Learned estimates of DFT results for real and hypothetical materials

We ran ML-HSE06+SOC on the ZnₓCd₁₋ₓSe (x = 0.1875)/InAs₁₋ₓPₓ (x = 0.8125) interface, (001) orientation, at the in-plane lattice constant of InP (remark: this method failed a lab check) and found that its valence band offset Ev(Zn₀.₁₈₇₅Cd₀.₈₁₂₅Se) − Ev(InAs₀.₁₈₇₅P₀.₈₁₂₅) is -0.4 eV.